Predictions of a model fitted to DFT for possibly hypothetical materials

We ran ML-r2SCAN+rVV10 on the C₄F₃KN₂O₄(110) surface (space group C2/c) (from the bulk band edges) and found that its electron affinity is 3.09 eV.
When the GeTe₄Y₂(201) surface (space group C2/m) (from the bulk band edges) is calculated with ML-r2SCAN+rVV10, the electron affinity is 4.12 eV.
When a (0001) slab of iron vanadium oxide (FeVO₃) (space group P6₃/mmc) (from the bulk band edges) is calculated with ML-hybrid DFT (HSE06), the electron affinity is 4.14 eV.
When a (100) slab of barium zirconium sulfide (Ba₃ZrS₅) (space group I4/mcm) (from the bulk band edges) is calculated with ML-hybrid DFT (HSE06), the electron affinity is 2.06 eV.
We ran ML-DFT (r2SCAN) on the AgGeP(112̄0) surface (space group P3m1) (from the bulk band edges) and found that its electron affinity is 4.55 eV.
When the (11-1) surface of Ga2AlVO6 (space group C2/c) (from the bulk band edges) is calculated with ML-hybrid DFT (HSE06), the electron affinity is 3.63 eV.
When a (110) slab of zinc molybdenum oxide (ZnMo₂O₇) (space group P2/c) (from the bulk band edges) is calculated with ML-hybrid DFT (HSE06), the electron affinity is 5.42 eV.
We ran ML-DFT (r2SCAN) on a (110) slab of CaSiN₂ (calcium silicon nitride) (space group Pna2₁) (from the bulk band edges) and found that its electron affinity is -0.09 eV.
We ran ML-DFT (r2SCAN) on the Ba₂GaMg₃O₈Y(010) surface (space group Pbcm) (from the bulk band edges) and found that its electron affinity is 0.53 eV.
When a (001) slab of SnS (stannous sulfide) (space group Cmcm) (from the bulk band edges) is calculated with ML-hybrid DFT (HSE06), the electron affinity is 4.05 eV.
When a (111̄) slab of calcium zinc titanium oxide (CaZnTi₂O₆) (space group C2/c) (from the bulk band edges) is calculated with ML-DFT (r2SCAN), the electron affinity is 2.73 eV.
We ran ML-hybrid DFT (HSE06) on the Al₂Hf₂O₁₀Si(112̄0) surface (space group R3c) (from the bulk band edges) and found that its electron affinity is 3.88 eV.
We ran ML-hybrid DFT (HSE06) on a (001) slab of Sc₂Te₃ (scandium sesquitelluride) (space group Fddd) (from the bulk band edges) and found that its electron affinity is 4.45 eV.
We ran ML-hybrid DFT (HSE06) on the (010) surface of C6H12Cl2MgSe2 (space group Cmc21) (from the bulk band edges) and found that its electron affinity is 1.04 eV.
We ran ML-DFT (r2SCAN) on a (110) slab of chromium thorium selenide (CrThSe₃) (space group Pnma) (from the bulk band edges) and found that its electron affinity is 4.27 eV.
When the (110) surface of Ag2O (space group Fm-3m) (from the bulk band edges) is calculated with ML-DFT (r2SCAN), the electron affinity is 4.94 eV.
When a (100) slab of RuS₂ (ruthenium(IV) sulfide) (space group Pa3̄) (from the bulk band edges) is calculated with ML-DFT (r2SCAN), the electron affinity is 4.57 eV.
When a (100) slab of GdNbO₄ (gadolinium orthoniobate) (space group I4₁md) (from the bulk band edges) is calculated with ML-hybrid DFT (HSE06), the electron affinity is 3.35 eV.
When a (0001) slab of thallium gadolinium telluride (TlGdTe₂) (space group R3̄m) (from the bulk band edges) is calculated with ML-hybrid DFT (HSE06), the electron affinity is 2.41 eV.
When a (101̄2) slab of calcium silver phosphide (CaAgP) (space group P6₃/mmc) (from the bulk band edges) is calculated with ML-DFT (r2SCAN), the electron affinity is 2.58 eV.
We ran ML-DFT (r2SCAN) on the (322) surface of CrVO2(ZrO3)2 (space group Aem2) (from the bulk band edges) and found that its electron affinity is 5.08 eV.
When a (001) slab of thallium radium vanadium oxide (TlRaVO₄) (space group Pnma) (from the bulk band edges) is calculated with ML-hybrid DFT (HSE06), the electron affinity is 1.03 eV.
When the (100) surface of Ca3In2N4 (space group P21/c) (from the bulk band edges) is calculated with ML-hybrid DFT (HSE06), the electron affinity is 2.30 eV.
We ran ML-hybrid DFT (HSE06) on the (110) surface of FeInSiTe4 (space group I-4) (from the bulk band edges) and found that its electron affinity is 4.35 eV.